{"formula": "Rh-Ni compound RhNi15", "sg": "P4/mmm, no. 123", "xc": "ML-r2SCAN meta-GGA", "log moment slope with log volume": 0.82}
{"formula": "CaRu4Ge2 (calcium ruthenium germanide)", "sg": "Pnnm, no. 58", "xc": "ML-r2SCAN meta-GGA", "log moment slope with log volume": 3.58}
{"formula": "InVO(PO4)", "sg": "P-1, no. 2", "xc": "ML-r2SCAN+U", "log moment slope with log volume": 0.13}
{"formula": "Li2Ni4GeO7", "sg": "Fddd", "xc": "ML-r2SCAN+U", "log moment slope with log volume": 0.08}
{"formula": "Cr4ZnSi3 (chromium zinc silicide)", "sg": "R3, no. 146", "xc": "ML-r2SCAN meta-GGA", "log moment slope with log volume": 2.18}
{"formula": "V-Ga-Bi compound VGaBi4", "sg": "P4/mcc, no. 124", "xc": "ML-r2SCAN meta-GGA", "log moment slope with log volume": 1.98}
{"formula": "Ru-Ga compound Ru4Ga5", "sg": "I4/mmm, no. 139", "xc": "ML-r2SCAN meta-GGA", "log moment slope with log volume": 4.74}
{"formula": "MnPt5S (manganese platinum sulfide)", "sg": "P4/mmm, no. 123", "xc": "ML-r2SCAN meta-GGA", "log moment slope with log volume": 0.27}